monoclinic Zn2Be2Se3S (C2), N_S by ML-r2SCAN+rVV10 with HSE06 band edges (remark: further charges may be stable) → acceptor level (0/1−) above E_v 0.13 eV
monoclinic yttrium disilicate (P21/m), Mg_Y by ML-HSE06 (remark: further charges may be stable) → acceptor level (0/1−) above E_v 0.95 eV
Li2GeS3 (Imm2), S on Ge's site by ML-HSE06 (remark: further charges may be stable) → acceptor level (0/1−) above E_v 1.64 eV
monoclinic thorium titanate (C2/c), Al_Ti by ML-r2SCAN with HSE06 band edges (remark: further charges may be stable) → acceptor level (0/1−) above E_v 1.02 eV
orthorhombic BaYAgTe3 (Cmcm), Mg_Y by ML-r2SCAN+rVV10 with HSE06 band edges (remark: further charges may be stable) → acceptor level (0/1−) above E_v 0.01 eV
orthorhombic magnesium selenite (Pnma), F_O by ML-DD-RSH-CAM (remark: further charges may be stable) → acceptor level (0/1−) above E_v 4.65 eV
monoclinic InGa2As3 (Cc), Hf_In by ML-HSE06 (remark: further charges may be stable) → acceptor level (0/1−) above E_v 1.38 eV
monoclinic Li2Al2NiSe3 (C2), V_Ni by ML-r2SCAN with HSE06 band edges (remark: further charges may be stable) → acceptor level (0/1−) above E_v 0.94 eV
tetragonal Cs3ZnH5 (I4/mcm), Li_Zn by ML-r2SCAN with HSE06 band edges (remark: further charges may be stable) → acceptor level (0/1−) above E_v 1.05 eV
rhombohedral zinc metatitanate (R-3), Ni_Ti by ML-DD-RSH-CAM (remark: further charges may be stable) → acceptor level (0/1−) above E_v 2.13 eV
Sb2Te2Se (R-3m), O on Sb's site by ML-r2SCAN+rVV10 with HSE06 band edges (remark: further charges may be stable) → acceptor level (0/1−) above E_v 0.00 eV
cubic FrKSnS3 (P23), V_S by ML-HSE06 (remark: further charges may be stable) → acceptor level (0/1−) above E_v 3.15 eV